Estimates, from a fitted model

Columns: ML-estimated dielectric constant; ML-estimated band gap [eV]
BaGeTi3O9, 29, 3.4
trigonal MgGeTeO6 [P312, #149], 10, 4.5
Ta2HfCaO8, 26, 4.7
PrI3O12, 9, 3.4
monoclinic Al2O5Te [P21/c, #14], 9, 4.7
Tl3Te3As, 31, 0.80
WLi7K3O8, 10, 4.1
Al0.9In0.1N, 10, 5.0
NaNbO5AsCl, 10, 3.5
Sr0.0045Ca0.0135LuBa2NbO6.036 [Fm-3m], 40, 3.8
PbHf3O8, 20, 3.5
Li2.9952K0.1248PO4, 6.2, 7.9
La3Ca4NdO10, 25, 5.2
K3O9Se3N, 7.0, 3.9
SrNbO2H, 18, 1.3
Bi0.22Y0.78PO4, 12, 5.0